Estimates for ideal, clean interfaces

formula, theory, remark, result
Pmn21 Ag3AsS4(010) on I41/a CaWO4(112), ML-r²SCAN+rVV10, -, work of separation (WoS) 0.52 J/m^2
P4/mmm TiAl(001) on R-3m PtCoO2(11-20), ML-r²SCAN+rVV10, -, work of separation (WoS) 4.94 J/m^2
NbGa3(001)/Th(100) interface, ML-r²SCAN+rVV10, -, work of separation (WoS) 2.66 J/m^2
YZn(110)/ZrRu(111) interface, ML-r²SCAN+rVV10, -, work of separation (WoS) 3.59 J/m^2
TaP(001)/monoclinic HfO2(11-1) interface, ML-r²SCAN+rVV10, this method failed a lab check: work of separation, work of separation (WoS) 2.56 J/m^2
Pd7Se2(100)/CaF2(110) interface, ML-r²SCAN+rVV10, this method failed a lab check: work of separation, work of separation (WoS) 0.45 J/m^2
ScNiSb(110)/CsICl2(01-12) interface, ML-r²SCAN+rVV10, -, work of separation (WoS) 1.95 J/m^2
TaB2(10-12)/KLaO2(0001) interface, ML-r²SCAN+rVV10, this method failed a lab check: work of separation, work of separation (WoS) 0.55 J/m^2
YCuO2(10-10)/BaPdS2(010) interface, ML-r²SCAN+rVV10, -, work of separation (WoS) 0.63 J/m^2
CoSn2(110)/Cu3Sn(001) interface, ML-r²SCAN+rVV10, -, work of separation (WoS) 1.89 J/m^2
ThIr5(10-10)/TiW(111) [bcc (111)] interface, ML-r²SCAN+rVV10, -, work of separation (WoS) 5.81 J/m^2
Ni(001) on LaScO3(100) (orthorhombic perovskite structure), ML-r²SCAN+rVV10, this method failed a lab check: a work of adhesion's change between two substrates, interfacial cleavage energy 1.79 J/m^2
Ni(001)/TaSi2(11−21) interface, ML-r²SCAN+rVV10, "this method has passed no lab check, and failed one on pairs that react", interfacial cleavage energy 4.77 J/m^2
I4/mcm Ta2Ni(110) on I4/mmm MoSi2(101), ML-r²SCAN+rVV10, -, work of separation (WoS) 5.01 J/m^2
ZrSi(001)/V2C(110) interface, ML-r²SCAN+rVV10, -, work of separation (WoS) 3.71 J/m^2
Cd(0001)/ZrO2-ended BaZrO3(001) interface, ML-r²SCAN+rVV10, this method failed a lab check: a work of adhesion's change between two substrates, interfacial cleavage energy 0.66 J/m^2